Task: estimate the ML-HSE06 result for Sc3GeMo2O8 in P2_1/c.
Answer: predicted band gap 2.1 eV

Task: estimate the ML-HSE06 result for Ca25BS24 in Immm.
Answer: predicted band gap 1.2 eV

Q: What does ML-HSE06 give for NaTlI4 in P2_1/c?
A: The predicted band gap is 2.1 eV.

Q: What does ML-HSE06 give for Y11CuGa20O48 in C2?
A: The predicted band gap is 2.4 eV.

Q: What does ML-HSE06 give for BaZnGeTeO7 in Ima2?
A: The predicted band gap is 3.5 eV.

Q: What does ML-DD-r2SCANH with spin-orbit coupling give for Cs2AgRhBr6 in P-3m1?
A: The predicted band gap is 3.3 eV.

Task: estimate the ML-HSE06 result for Ba4Ca2U2S9O3 in P2_1/c.
Answer: predicted band gap 2.2 eV

Q: What does ML-HSE06 give for Ni5Al3 in Fd-3m?
A: The predicted band gap is 0.0 eV.

Q: What does ML-HSE06 give for C12H8Ag2P8O6 in C2/c?
A: The predicted band gap is 2.9 eV.

Q: What does ML-HSE06 give for Fe15VO16 in P1?
A: The predicted band gap is 1.7 eV.

Q: What does ML-HSE06 give for Cs7KTe4O16 in I4/mmm?
A: The predicted band gap is 3.7 eV.

Task: estimate the ML-HSE06 result for Ba3PaF10 in Cmcm.
Answer: predicted band gap 3.3 eV